# Learned estimates of DFT results (not calculations)

[an ML model of the study of adsorption in HSE06 (starting from r²SCAN's structures)] GeIr3Al2 (0001) surface (P-3m1): H adsorption energy (HSE06) = -0.28 eV
[ML-r²SCAN with HSE06 band edges] AgAl3As2Se2 (P-4m2), antisite As on the Al sublattice (As_Al), at the chemical potential limit most favorable to the defect (remark: further charges may be stable): defect formation energy E^f for a mid-gap Fermi level = 1.49 eV
[ML-r²SCAN with HSE06 band edges] CuAl3As2Se2 (P-4m2), O on As's site, in the growth that favours it most (remark: further charges may be stable): defect formation energy E^f for a mid-gap Fermi level = 3.12 eV
[ML-DD-r²SCANH with spin-orbit coupling] CaMgZnSe3 (P3m1): predicted bandgap = 3.17 eV
[ML-r²SCAN+rVV10 with HSE06 band edges] Al(110)/ML α-In2Se3 (tetrahedral In down) junction (remark: this method failed a lab check): Schottky barrier Φn = 0.15 eV
[ML-HSE06 with spin–orbit coupling] Hg0.5625Cd0.4375Te/Hg0.375Cd0.3125Mg0.3125Te on CdTe(001) (remark: this method failed a lab check): CBM of Hg0.375Cd0.3125Mg0.3125Te relative to Hg0.5625Cd0.4375Te = 0.47 eV
[ML-DFT (r2SCAN)] YPdCuIn (F-43m): predicted bandgap = 0.00 eV
[ML-r²SCAN with HSE06 band edges] CdBeS2 (Pna2_1), N substitutional on S (N_S) (remark: further charges may be stable): E(0/+) - E_VBM = 0.56 eV